ZrIn₂Ga(107) in I4/mmm was studied in ML-DFT-r2SCAN, where its WF equals 4.06 eV.

Within ML-r2SCAN+rVV10, the (110) surface of Y5Te4Se in I4/m is found to have a WF of 2.98 eV.

Within ML-r2SCAN+rVV10, Mo₃BN₅(101̄0) in P3̄ is found to have a WF of 4.43 eV.

The (31-2) surface of Hf6Fe5V in C2/m was studied in ML-DFT-r2SCAN, where its WF equals 4.25 eV.

Zr₁₀MnV₂N₁₁(11̄0) in P1̄ was studied in ML-DFT-r2SCAN, where its WF equals 2.54 eV.

Th₂Si₂SeS(211) in P1 was studied in ML-DFT-r2SCAN, where its WF equals 3.58 eV.

Within ML-DFT-r2SCAN, SrCa₂Pb₂Ga(131) in Cmcm is found to have a WF of 3.31 eV.

W₄SiB(112) in P4/mcc was studied in ML-DFT-r2SCAN, where its WF equals 4.33 eV.

Within ML-DFT-r2SCAN, TaMo₄C(110) in P2₁3 is found to have a WF of 4.12 eV.

Mg₂In₅(511̄) in C2/c was studied in ML-DFT-r2SCAN, where its WF equals 3.91 eV.

Within ML-DFT-r2SCAN, the (10-1) surface of Ti6CN5 in C2/m is found to have a WF of 2.89 eV.

The (11-20) surface of SrRh5 in P6/mmm was studied in ML-DFT-r2SCAN, where its WF equals 3.84 eV.

Within ML-DFT-r2SCAN, Mg₂NbRh₃(101̄0) in P3̄m1 is found to have a WF of 3.93 eV.

Within ML-DFT-r2SCAN, MgBeGa₂(211) in P4/mmm is found to have a WF of 3.99 eV.

ScAu₂Ag(211) in Fm3̄m was studied in ML-DFT-r2SCAN, where its WF equals 4.04 eV.

Y₄TaC₅(312̄) in C2/m was studied in ML-DFT-r2SCAN, where its WF equals 3.36 eV.